Source of all values: a machine-learned model estimating the named method's output, not calculations or measurements. Some random noise has been added.

Within the ML-r2SCAN approximation, the interface segregation energy for an extra Ag atom between lattice sites located at the SiGe(001)/Yb boundary (remark: an idealized interface) takes the value -3.65 eV.
If ML-HSE06 is used for an extra Hf atom between lattice sites trapped by a vacancy with two Se on neighbouring lattice sites in silicon, the resulting trapping energy (energy released when the neutral cluster binds one more neutral interstitial) is about 2.5 eV.
Next is Cr occupying one Si site with a substitutional Ge atom as its nearest neighbour in Si (Fd-3m), where ML-HSE06 puts the neutral-pair binding energy (positive when the pair is more stable than its separate neutral parts) at 0.5 eV.
With the ML-HSE06 functional, the association energy (energy released on pairing, with all species neutral) for a single Cd atom replacing Sn as a nearest neighbour of Ni on the Sn sublattice in rutile SnO2 works out to 0.7 eV.
